Surrogate-model predictions

ScPO4(110) [I41/amd]/InPS4(100) [I-4] by surrogate r2SCAN+rVV10 => work of separation 0.3 J/m2
Re(0001) [P63/mmc]/Ge2As2Te5(0001) [P-3m1] by surrogate r2SCAN+rVV10 (remark: this method failed a lab check: work of separation) => work of separation 1.8 J/m2
Ta2Ni(110) [I4/mcm]/HfC(100) [Fm-3m] by surrogate r2SCAN+rVV10 => work of separation 3.6 J/m2
P63/mmc CaIn2P2(0001) on P4/n SrBr2(100) by surrogate r2SCAN+rVV10 => work of separation 0.8 J/m2
Pd5B2(100) [C2/c]/YB12(110) [Fm-3m] by surrogate r2SCAN+rVV10 => work of separation 3 J/m2
P6/mmm NbAu2(11-20) on I41/amd Mo2N(100) by surrogate r2SCAN+rVV10 => work of separation 3.7 J/m2
Sn(110) [I41/amd]/NaO(10-10) [P-62m] by surrogate r2SCAN+rVV10 (remark: this method failed a lab check: work of separation) => work of separation 0.9 J/m2
Pd16S7(110) [I-43m]/TaRuSb(110) [F-43m] by surrogate r2SCAN+rVV10 (remark: this method failed a lab check: work of separation) => work of separation 3.1 J/m2